Surrogate-model predictions

{"compound": "Pm-3m NbIr3(111)/Pmc21 AlInN2(010) [wurtzite (10-10)]", "method": "ML-r2SCAN+rVV10", "remark": "this method failed a lab check: work of separation", "work of separation per unit area [J/m2]": 2.8}
{"compound": "F-43m gallium antimonide (100)/I4/mmm Rb2CaH4(001)", "method": "ML-r2SCAN+rVV10", "work of separation per unit area [J/m2]": 0.52}
{"compound": "R-3 BiI3(0001) on P-3m1 SrMg2Bi2(0001)", "method": "ML-r2SCAN+rVV10", "work of separation per unit area [J/m2]": 0.25}
{"compound": "R3m molybdenum disulfide (0001)/P21/m PbTi3O7(001)", "method": "ML-r2SCAN+rVV10", "work of separation per unit area [J/m2]": 0.33}